Crystal & Symmetry & System & Method & Remark & Result \\
\hline
a-In₀.₅Sn₀.₂₉Zn₀.₂₁O₁.₅₄ & - & - & ML-r2SCAN meta-GGA & a learned potential made the glass & static dielectric constant ε0 16 \\
crystalline TaZrC₂ in contact with amorphous SiO₂ & - & - & ML-r2SCAN meta-GGA & a learned potential made the glass & unrelaxed W_sep 1.1 J/m2 \\
two-layer ZrSe & - & - & ML-r2SCAN+rVV10 & this method failed a lab check & energy per unit area required to separate the layers 0.48 J/m2 \\
ZrPd5In2 & I4/mmm & - & ML-r2SCAN meta-GGA & - & heat of formation -0.7 eV/atom \\
Li₅AlS₄ & P2₁/m, monoclinic & - & ML-r2SCAN meta-GGA & without LO-TO splitting & highest Γ-point phonon frequency 514 cm⁻¹ \\
a-Ca₆S₂₁Te₆₁W₁₂ & - & - & ML-r2SCAN+rVV10 & a learned potential made the glass & E 22 GPa \\
Cu₂Si₂Zn₇ & C2/m, monoclinic & - & ML-r2SCAN meta-GGA & - & bulk modulus B0 102 GPa \\
Ba₂ZnGe₂O₇ & C2, monoclinic & - & ML-r2SCAN0 & - & static εr 9 \\
Be₅Al₃B₄ & P4̄3m, cubic & - & ML-r2SCAN meta-GGA & - & modulus of rigidity 131 GPa \\
calcium fluorovanadate & P2₁, monoclinic & - & ML-r2SCAN meta-GGA & - & static εr 10 \\
lanthanum gallate & R3̄c, rhombohedral & Cr-on-Ga substitution (CrGa), in the growth that favours it most & ML-r2SCAN with HSE06 band edges & further charges may be stable & formation energy with the Fermi level at midgap -0.1 eV \\
hexagonal Zr(101̄1)/cubic SrSe(100) & - & - & ML-r2SCAN+rVV10 & this method failed a lab check & work per unit area to separate the interface into two free surfaces 1.1 J/m2 \\